Surrogate-model predictions

Formula  Space group  Case  Method  Result
crystalline InGaZnO4, with Ga and Zn ordered in rows  -  1NN complex of the B-on-Ga substitution with one La atom in place of a host In atom  ML-HSE06  binding energy (attraction positive) for B_Ga(+1) + La_In(0) → B_Ga–La_In(+1) 0.46 eV
c-BAs  -  complex of a Re_B substitution and a F atom at an interstitial site  ML-estimated HSE06  binding energy (positive if they attract) (Re_B(0) + F_i(-1) → Re_B–F_i(-1)) 0.62 eV
β-Ga2O3  C2/m  Be interstitial in the first coordination shell of a single O vacancy  estimated HSE06  binding energy of the complex formed via v_O(0) + Be_i(0) → v_O–Be_i(0) 0.51 eV
diamond cubic Si  Fd-3m  complex of Ni substituting for Si and an extra, interstitial C atom  ML-estimated HSE06  neutral binding energy 1.65 eV
cubic GaAs  -  Ga_As substitutional defect and a single Zr atom replacing Ga on neighbouring sites  ML-predicted HSE06  binding energy for all-neutral constituents 1.55 eV
wurtzite GaN  -  Ga_i-N_i complex  ML-predicted HSE06  binding energy for Ga_i(+1) + N_i(-1) → Ga_i–N_i(0) 2.43 eV
4H-SiC  P6$_{3}$mc  complex formed by vanadium replacing C and Te replacing C  ML-estimated HSE06 hybrid DFT  association energy (($\mathrm{Te_{C}}$–$\mathrm{vanadium_{C}}$)$^{•}$ formed from $\mathrm{Te_{C}}^{•}$ + $\mathrm{vanadium_{C}}^{×}$, energy released on pairing) 1.02 eV
α-quartz SiO2  -  Be_Si substitutional defect and one Ca atom in place of a host Si atom on neighbouring sites  ML-HSE06  association energy for Be_Si(-1) + Ca_Si(-1) → Be_Si–Ca_Si(-2) 1.33 eV
α-Al2O3  -  S occupying one O site with one C atom in place of a host O atom as its nearest neighbour  estimated HSE06  binding energy (attraction positive) for C_O(-1) + S_O(0) → C_O–S_O(-1) 0.48 eV
HfZrO4  Pc  B_Hf-In_Hf pair, an ordered alloy  estimated HSE06  binding energy with the Fermi level at the host's own trapped hole's level 0.91 eV
bixbyite In2O3  Ia-3  Si_In-H_i pair  ML-HSE06  Fermi-level-dependent binding energy at the host's own trapped hole's level 0.3 eV
rutile GeO2  -  Al on Ge's site next to I on O's site  estimated HSE06  binding energy (positive if they attract) (Al_Ge(0) + I_O(+3) → Al_Ge–I_O(+3)) 1.57 eV
Ge-I  -  As on the Ge site paired with Br on the Ge site  surrogate HSE06  binding energy for E_F pinned at mid-gap 0.58 eV
cubic Y2O3  Ia-3  complex of substitutional nitrogen on the oxygen sublattice and an extra, interstitial manganese atom  ML-HSE06  reaction energy gain for N_O(-1) + Mn_i(-1) → N_O–Mn_i(-2) 0.04 eV
monoclinic HfO2  -  substitutional Br on the O sublattice next to substitutional Zr on the Hf sublattice  ML-HSE06  neutral complex dissociation energy 0.32 eV
In0.5Ga0.5As, with In and Ga in alternate (001) planes (the real alloy is mostly random)  -  Al_Ga-Ni_i complex  surrogate HSE06  charge-neutral pair binding energy 0.11 eV